# Machine-learning estimates for known or invented materials (not first-principles results)

Calculations on LaSi in contact with Ge (111) with ML-r2SCAN yield an interfacial energy of -0.30 J/m2.

Calculations on ZrH in contact with AlN (0001) with ML-r2SCAN yield an interfacial energy of 1.47 J/m2.